Crystal	Space group	System	Functional	Remark	Result
Rb6Ni9TeS15O36	#1	at T = 300 K	ML-r2SCAN+U	-	κ_lat without phonon-isotope scattering 0.78 W m⁻¹ K⁻¹
RbLiMgO2	#12	(10-1) facet	an ML model of the study of adsorption in HSE06 (starting from r2SCAN's structures)	-	ΔE_S* (HSE06) -0.15 eV
GaN	#216	(110) facet	ML-r2SCAN+rVV10	-	IP 5.99 eV
Cd3BeS4	P-43m	Li on Be's site	ML-r2SCAN+rVV10 with HSE06 band edges	further charges may be stable	(0/-1) thermodynamic transition level above the valence band edge 0.39 eV
CuZn(110) on TaB(101) (CrB structure)	-	-	ML-r2SCAN+rVV10	this method failed a lab check	reversible work per unit area to separate the interface into two free surfaces 3.35 J m-2
Ca3NbMn3O3(BO3)4	#6	-	ML-r2SCAN+U	-	effective hole mass 6.5 m_0
GaP/HgxCd1−xSe (x = 0.4375) heterostructure, (001) orientation, at the in-plane lattice constant of InP	-	-	ML-HSE06 + spin-orbit coupling	this method failed a lab check	band offset CBM(Hg0.4375Cd0.5625Se) − CBM(GaP) -0.82 eV
ZnIn2S4	#11	(001) facet	ML-r2SCAN+rVV10	-	IP 6.67 eV
CaZnSe2	#62	-	ML-DFT (r2SCAN)	-	r2SCAN high-frequency relative permittivity 5.87
Ca3Sc3In14Rh4	#40	-	ML-DFT (r2SCAN)	-	modulus of rigidity 36.1 GPa
amorphous Co55Ta22Zr18B5	-	-	ML-DFT (r2SCAN)	a learned potential made the glass	gravimetric density 10.56 g/cm^3
AgGeF3	#12	neutral germanium vacancy (V_Ge), Ge-rich	ML-DFT (r2SCAN)	-	formation enthalpy 2.30 eV
SrNb3Se6	#193	-	ML-r2SCAN+rVV10	-	intraband plasma frequency 1.86 eV
Hf5NbMn6	#71	(112) facet	ML-RPBE	-	RPBE ΔE_ads(*N) -2.10 eV
CaZrO3/SrHfxTi1−xO3 (x = 0.25) heterostructure, (001) orientation, at the in-plane lattice constant of LaLuO3	-	-	an ML model of a dielectric-dependent hybrid + spin-orbit coupling	this method failed a lab check	band offset VBM(CaZrO3) − VBM(SrHf0.25Ti0.75O3) -0.64 eV
BaAu2SnSe4	#89	-	ML-r2SCAN and r2SCAN+rVV10	-	ε(0) 12.4